Estimates from a network trained on simulations for known or invented materials:

Calculations on the (10-10) surface of AlSiS3 in P-31m with ML-r2SCAN+rVV10 yield an ionization energy of 6.45 eV.